# Values estimated by a neural network for known or invented materials (not simulated directly)

We ran ML-DFT-r2SCAN on Cr3Y [No. 225] and found that its interband ε2 at 0.75 eV is 24.2.
When Li4Ga3CrO8 [No. 156] is calculated with ML-r2SCAN+U, the magnetic polarization J is 0.008 T.
We ran ML-DFT-r2SCAN on Y3CuO6 [No. 36] and found that its E(VB) − E(VB−1) in the spin channel of the valence-band maximum is 0.015 eV.
When CsSn2VBr8 [P-1] is calculated with ML-r2SCAN+U+rVV10 shifted to the HSE06 gap, the ideal PCE at 0.5 μm absorber thickness (direct transitions only) is 17.3 %.
We ran ML-r2SCAN+U on Ba8Cu4(BiO4)(AsO4)6(ClO4) [No. 6] and found that its largest atomic magnetic moment is 0.71 Bohr magnetons.
When K2NaScCl6 [Fm-3m] is calculated with ML-DFT-r2SCAN, the energy separation to the next conduction band is 0.00 eV.
When interstitial hydrogen (H_i) in AgCuInGaTe4 [No. 82] is calculated with ML-r2SCAN+rVV10, against HSE06's band edges, the depth of the defect's deepest level from the nearer band edge is 0.432 eV.
We ran ML-r2SCAN+rVV10 on SnC6P2H18Cl4 [P21/c] and found that its energy of cohesion is 3.75 eV/atom.